Calculated results with some random noise added

- monoclinic HfO2, La_Hf-Ta_Hf complex: approximate HSE06 binding energy (positive if they attract) (La_Hf(-1) + Ta_Hf(-1) → La_Hf–Ta_Hf(-2)) 0.26 eV
- theta-Al2O3, complex of substitutional silicon on the aluminum sublattice and a silicon atom occupying an aluminum site: approximate HSE06 binding energy (positive if they attract) (Si_Al(-1) + Si_Al(+1) → Si_Al–Si_Al(0)) 1.65 eV